Machine-learning estimates, not calculations

cubic lead selenide (100) deposited on tetragonal palladium sulfide (001)
functional: surrogate r²SCAN+rVV10
work of interfacial separation: 0.85 J m⁻²

I41/amd MoB(001) on Fd-3m Gd2Ti2O7(100)
functional: surrogate r²SCAN+rVV10
remark: this method failed a lab check: work of separation
work of interfacial separation: 1.44 J m⁻²

tetragonal Ta5Ge3(110) deposited on CsCl-type TbZn(111)
functional: surrogate r²SCAN+rVV10
work of interfacial separation: 3.34 J m⁻²

cubic TiRu(111) deposited on tetragonal terbium oxytelluride (102)
functional: surrogate r²SCAN+rVV10
remark: this method failed a lab check: work of separation
work of interfacial separation: 2.1 J m⁻²

cubic yttrium dodecaboride (111) deposited on hexagonal hafnium(0001)
functional: surrogate r²SCAN+rVV10
work of interfacial separation: 7.88 J m⁻²

Im-3m Mo(111) on P63/mcm Hf5Si3(0001)
functional: surrogate r²SCAN+rVV10
work of interfacial separation: 5.27 J m⁻²

iron(110) on fluorite-type barium fluoride (111)
functional: surrogate r²SCAN+rVV10
remark: this method failed a lab check: a work of adhesion's change between two substrates
work of separation (WoS): 0.71 J m⁻²

aluminum(111) on germanium dioxide (0001) (quartz type)
functional: surrogate r²SCAN+rVV10
remark: this method failed a lab check: a work of adhesion's change between two substrates
work of separation (WoS): 0.32 J m⁻²